Approximate values: calculated results with some random noise added.

For interstitial H in wurtzite AlN (P63mc), we find the approximate DFT-HSE06 transition level above valence band (+1/-1) to be 3.48 eV.
Approximate DFT-r2SCAN transition level above valence band (+1/-1) for a substitutional C impurity at the O site paired with a substitutional C impurity at the O site (C_O–C_O) in monoclinic Ga₂O₃: 2.10 eV.
Result for a substitutional Mg impurity at the Si site paired with a N vacancy (Mg_Si–V_N) in beta-Si₃N₄ (P6₃/m), approximate DFT-r2SCAN level, transition level above valence band (-2/-3): about 4.38 eV.
The short answer is that the approximate PBE0 transition level above valence band (0/-1) for Mg on Al's site next to N on O's site in α-Al2O3 (R-3c) is about 2.4 eV.
The transition level above valence band (0/-1) obtained with approximate DFT-r2SCAN for a substitutional F impurity at the O site paired with a N vacancy (F_O–V_N) in orthorhombic Si₂N₂O (Cmc2₁) (remark: F_O–v_N(0) can rearrange into a lower defect; F_O–v_N can rearrange into a lower defect) is 3.66 eV.
Entry for a substitutional Al impurity at the Hf site paired with a substitutional F impurity at the O site (Al_Hf–F_O) in o-HfO₂ (Pca2₁): approximate DFT-r2SCAN transition level above valence band (+1/0) = 0.23 eV.
Our approximate DFT-HSE06 estimate of the transition level above valence band (-2/-3) for W vacancy in 2H-WSe2 (P63/mmc) is about 0.74 eV.
The approximate DFT-r2SCAN functional places the transition level above valence band (-3/-4) for a silicon divacancy (V_Si–V_Si) in 4H-SiC (remark: v_Si–v_Si(-3) can rearrange into a lower defect; the host may rearrange around v_Si–v_Si(-3); v_Si–v_Si(-4) can rearrange into a lower defect; v_Si–v_Si(-4) may not be converged) at about 2.6 eV.
Checked the approximate DFT-r2SCAN transition level above valence band (0/-2) for a substitutional Al impurity at the Si site paired with a substitutional P impurity at the Si site (Al_Si–P_Si) in zircon-type HfSiO₄ (remark: Al_Si–P_Si(-2) has rearranged away from the named sites) and got 5.37 eV.
This section concerns a substitutional C impurity at the O site paired with a substitutional F impurity at the O site (C_O–F_O) in baddeleyite-type HfO₂, whose transition level above valence band (+2/-1) in approximate DFT-r2SCAN is 2.2 eV.
In the case of a substitutional C impurity at the Si site paired with a Si vacancy (C_Si–V_Si) in beta-Si₃N₄ (P6₃/m) (remark: the host may rearrange around C_Si–v_Si(-1); the host may rearrange around C_Si–v_Si(-2); C_Si–v_Si can rearrange into a lower defect), the transition level above valence band (-1/-2) from approximate DFT-HSE06 is 2.60 eV.
Question: For a substitutional Sn impurity at the Si site paired with a Si vacancy (Sn_Si–V_Si) in alpha-quartz SiO₂ (remark: Sn_Si–v_Si(-1) can rearrange into a lower defect; Sn_Si–v_Si(-2) can rearrange into a lower defect; Sn_Si–v_Si(-2) may not be converged; Sn_Si–v_Si can rearrange into a lower defect), what is the transition level above valence band (-1/-2) in approximate DFT-r2SCAN? Answer: 3.7 eV.
The approximate DFT-HSE06 functional places the transition level above valence band (+7/+5) for a substitutional C impurity at the O site paired with a Cu interstitial defect (C_O–Cuᵢ) in alpha-Al₂O₃ (remark: C_O–Cu_i(+7) may not be converged; C_O–Cu_i(+5) can rearrange into a lower defect; C_O–Cu_i(+5) may not be converged; the host may rearrange around C_O–Cu_i(+5); the host may rearrange around C_O–Cu_i(+7); a level of C_O–Cu_i may be missing) at 0.79 eV.
The short answer is that the approximate DFT-r2SCAN transition level above valence band (+2/0) for a substitutional F impurity at the O site paired with a H interstitial defect (F_O–Hᵢ) in alpha-SnO is -0.16 eV.
The approximate PBE0 value of the transition level above valence band (0/-1) for La on Hf's site next to Zr on Hf's site in monoclinic HfO2 (P21/c) is about 1.5 eV.
For the transition level above valence band (+1/0) of a substitutional Lu impurity at the Hf site paired with a Cu interstitial defect (Lu_Hf–Cuᵢ) in monoclinic HfO₂, approximate PBE0 yields 3.4 eV.
Approximate DFT-HSE06 | a substitutional Ga impurity at the Si site paired with a H interstitial defect (Ga_Si–Hᵢ) in α-quartz SiO₂ (P3₂21) | transition level above valence band (0/-2) | 6.57 eV
